{"formula": "Ba0.5Ca0.5Hf0.25Ti0.75O3/LaAl0.5Sc0.5O3 heterostructure grown on SrTiO3(001)", "xc": "an ML model of a dielectric-dependent hybrid + SOC", "remark": "this method failed a lab check", "valence band offset of Ba0.5Ca0.5Hf0.25Ti0.75O3 with respect to LaAl0.5Sc0.5O3 [eV]": 0.04}